According to ML-HSE06+SOC, Ge/Al₀.₄₃₇₅Ga₀.₅₆₂₅As₀.₆₂₅P₀.₃₇₅, strained to InP (001) (remark: this method failed a lab check) has a VBO (first layer relative to the second layer) of 0.83 eV.

At the ML-HSE06+SOC level, Si₀.₆₂₅Ge₀.₂₅Sn₀.₁₂₅/Ga₀.₈₁₂₅Al₀.₁₈₇₅P, strained to Si₀.₂₅Ge₀.₇₅ (001) (remark: this method failed a lab check) shows a VBO (first layer relative to the second layer) of 0.63 eV.

At the ML-HSE06+SOC level, GaP₀.₁₂₅As₀.₈₇₅/In₀.₀₆₂₅Ga₀.₉₃₇₅As₀.₆₂₅Sb₀.₃₇₅, strained to GaP (001) (remark: this method failed a lab check) shows a VBO (first layer relative to the second layer) of -0.70 eV.

According to ML-HSE06+SOC, Al₀.₉₃₇₅In₀.₀₆₂₅P/Ge, strained to In₀.₀₆₂₅Al₀.₉₃₇₅P (001) (remark: this method failed a lab check) has a VBO (first layer relative to the second layer) of -1.81 eV.

At the ML-HSE06+SOC level, In0.4375Al0.5625As0.625Sb0.375/AlSb on In0.375Al0.625Sb(001) (remark: this method failed a lab check) shows a VBO (first layer relative to the second layer) of 0.01 eV.

According to ML-HSE06+SOC, Al₀.₀₆₂₅Ga₀.₉₃₇₅P₀.₁₈₇₅Sb₀.₈₁₂₅/In₀.₁₂₅Al₀.₈₇₅As₀.₁₂₅Sb₀.₈₇₅, strained to AlP₀.₁₂₅Sb₀.₈₇₅ (110) (remark: this method failed a lab check) has a VBO (first layer relative to the second layer) of 0.28 eV.

According to ML-HSE06+SOC, AlSb/In₀.₈₇₅Ga₀.₁₂₅As₀.₆₈₇₅Sb₀.₃₁₂₅, strained to InAs (110) (remark: this method failed a lab check) has a VBO (first layer relative to the second layer) of -0.10 eV.

At the ML-HSE06+SOC level, Al₀.₂₅In₀.₇₅P/AlSb₀.₇₅As₀.₂₅, strained to InP (110) (remark: this method failed a lab check) shows a VBO (first layer relative to the second layer) of -0.81 eV.

At the ML-HSE06+SOC level, In0.625Ga0.375As0.8125P0.1875/In0.9375Ga0.0625As on InAs(001) (remark: this method failed a lab check) shows a VBO (first layer relative to the second layer) of 0.09 eV.

According to ML-HSE06+SOC, AlP/In₀.₅Al₀.₅As₀.₆₂₅P₀.₃₇₅, strained to Al₀.₅Ga₀.₅P (001) (remark: this method failed a lab check) has a VBO (first layer relative to the second layer) of -0.96 eV.

At the ML-HSE06+SOC level, InP/Cd₀.₇₅Hg₀.₂₅S, strained to GaAs (001) (remark: this method failed a lab check) shows a VBO (first layer relative to the second layer) of 0.75 eV.

At the ML-HSE06+SOC level, Mg₀.₉₃₇₅Hg₀.₀₆₂₅S/ZnSe, strained to Ge (110) (remark: this method failed a lab check) shows a VBO (first layer relative to the second layer) of -1.33 eV.

At the ML-HSE06+SOC level, Si0.53125Ge0.40625Sn0.0625/AlAs0.4375P0.5625 on Si0.6875Ge0.3125(001) (remark: this method failed a lab check) shows a VBO (first layer relative to the second layer) of 1.08 eV.

At the ML-HSE06+SOC level, In₀.₃₇₅Ga₀.₆₂₅As₀.₄₃₇₅Sb₀.₅₆₂₅/InP₀.₃₁₂₅As₀.₆₈₇₅, strained to GaSb (110) (remark: this method failed a lab check) shows a VBO (first layer relative to the second layer) of 0.49 eV.

At the ML-HSE06+SOC level, In₀.₃₇₅Ga₀.₆₂₅As₀.₈₇₅Sb₀.₁₂₅/In₀.₃₁₂₅Al₀.₃₇₅Ga₀.₃₁₂₅As, strained to In₀.₃₇₅Al₀.₆₂₅As (001) (remark: this method failed a lab check) shows a VBO (first layer relative to the second layer) of 0.37 eV.

According to ML-HSE06+SOC, Al₀.₄₃₇₅Ga₀.₅₆₂₅As₀.₂₅P₀.₇₅/Ga₀.₆₈₇₅In₀.₃₁₂₅P, strained to GaAs (001) (remark: this method failed a lab check) has a VBO (first layer relative to the second layer) of -0.05 eV.

According to ML-HSE06+SOC, Mg₀.₃₇₅Cd₀.₆₂₅Se/Al₀.₈₇₅In₀.₁₂₅As, strained to GaAs (001) (remark: this method failed a lab check) has a VBO (first layer relative to the second layer) of -0.67 eV.

At the ML-HSE06+SOC level, Ga₀.₆₈₇₅Al₀.₃₁₂₅As/ZnSe₀.₇₅S₀.₂₅, strained to InP (001) (remark: this method failed a lab check) shows a VBO (first layer relative to the second layer) of 0.77 eV.

At the ML-HSE06+SOC level, Zn0.8125Mg0.1875S0.3125Se0.6875/AlAs0.625P0.375 on Ge(110) (remark: this method failed a lab check) shows a VBO (first layer relative to the second layer) of -0.73 eV.

At the ML-HSE06+SOC level, Ge/Ge₀.₆₂₅Si₀.₃₇₅, strained to Si₀.₅Ge₀.₅ (001) (remark: this method failed a lab check) shows a VBO (first layer relative to the second layer) of 0.40 eV.

At the ML-HSE06+SOC level, Al₀.₃₁₂₅In₀.₆₈₇₅P/Al₀.₆₈₇₅Ga₀.₃₁₂₅As₀.₄₃₇₅Sb₀.₅₆₂₅, strained to AlAs₀.₈₇₅Sb₀.₁₂₅ (001) (remark: this method failed a lab check) shows a VBO (first layer relative to the second layer) of -0.96 eV.

At the ML-HSE06+SOC level, Si0.40625Ge0.59375/Si0.875Ge0.09375Sn0.03125 on GaAs(001) (remark: this method failed a lab check) shows a VBO (first layer relative to the second layer) of 0.23 eV.

According to ML-HSE06+SOC, CdTe₀.₃₁₂₅S₀.₆₈₇₅/GaSb, strained to Al₀.₀₆₂₅Ga₀.₉₃₇₅Sb (001) (remark: this method failed a lab check) has a VBO (first layer relative to the second layer) of -1.19 eV.

At the ML-HSE06+SOC level, Ga₀.₅In₀.₅As/AlAs, strained to GaAs (001) (remark: this method failed a lab check) shows a VBO (first layer relative to the second layer) of 0.75 eV.